A fitted model's guesses for known or invented materials (not calculations).

ML-PBEsol run on Sm₅Ga₃Ni₆Pd₂Pt (#75) finished: bulk resistivity at room temperature = 63 micro-ohm cm
ML-HSE06 run on ordered Sn₀.₂₅Ge₀.₇₅Te (#31) finished: estimated band-gap energy = 0.7 eV
ML-r2SCAN run on CaZnAl₂ (#63), neutral Zn vacancy, in the zinc-rich limit finished: defect formation energy = 1.2 eV
ML-r2SCAN+rVV10 run on La(0001) (P6₃/mmc)/NiSi(001) (Pnma) (remark: this method failed a lab check) finished: separation work = 3.3 J/m2